A machine-learned model estimated all of the following values to approximate the stated functional; they are not calculations or measurements. Some random noise has been added.

For the Au-F pair (Auᵢ–F_Si) in diamond cubic Si, the association energy for neutral defects (positive = bound) at the ML-estimated HSE06 hybrid DFT level of theory is 3.06 eV.
The entry for a single chlorine interstitial attached to the Si2V cluster in diamond-cubic germanium records the ML-estimated HSE06 hybrid DFT incremental binding energy (separate cluster and interstitial minus the combined complex, all neutral) as 3.14 eV.
The short answer is that the ML-estimated HSE06 hybrid DFT binding energy (positive if they attract) (between neutral defects) for the bromine-scandium pair (Br(Ge)–Scᵢ) in zincblende GeSi (atomically ordered alloy) is about 2.2 eV.
Our ML-estimated HSE06 hybrid DFT estimate of the binding energy (> 0 is attractive) for neutral defects for the Zn_i–B_i pair in Ge is 2.1 eV.
For the binding energy (positive if they attract) (between neutral defects) for the bismuth-gallium pair (Bi_Ge–Ga_Si) in zinc-blende Si0.5Ge0.5 (F-43m, compositionally ordered alloy), the ML-estimated HSE06 hybrid DFT value is 1.48 eV.
The ML-estimated HSE06 hybrid DFT pairing energy for neutral pair from neutral constituents (positive means attraction) for a vanadium interstitial complexed with C at a substitutional site in Si-I is 0.1 eV.
Note that the ML-estimated HSE06 hybrid DFT binding energy (positive if they attract) (between neutral defects) for antimony at the silicon position next to bromine at the silicon position in zinc-blende GeSi (alloy in an ordered configuration) is 0.7 eV.
Based on ML-estimated HSE06 hybrid DFT, the binding energy Eb (isolated defects minus complex) for neutral defects for a defect pair of a substitutional Au impurity and a substitutional Te impurity (Au_Ge–Te_Ge) in Ge is estimated at 1.6 eV.
ML-estimated HSE06 hybrid DFT puts the binding energy (positive if they attract) (between neutral defects) for a defect pair of interstitial silver and a zinc dopant on a silicon site (Agᵢ–Zn_Si) in zinc blende SiGe (F4̄3m, alloy in an ordered configuration) at 1.5 eV.
The ML-estimated HSE06 hybrid DFT value of the interstitial trapping energy (energy before capture minus energy after, neutral charge states throughout) for interstitial ruthenium held at a vacancy with three B on neighbouring lattice sites in diamond cubic Si (Fd-3m) is 3.9 eV.
Here the interstitial binding energy (relative to the existing neutral cluster and a distant neutral interstitial, positive if bound) for a vacancy with three In on neighbouring lattice sites in diamond-cubic Ge (Fd-3m, #227) with interstitial nitrogen attached is given by ML-estimated HSE06 hybrid DFT as 3.6 eV.
